Machine-learning estimates, not calculations

| crystal | space group | case | method | remark | energy of the +1/0 transition above the valence band top [eV] |
|---|---|---|---|---|---|
| rutile SnO2 | P42/mnm | Li_Sn-Ta_Sn complex | estimated HSE06 | shallow levels aren't counted | 0.5 |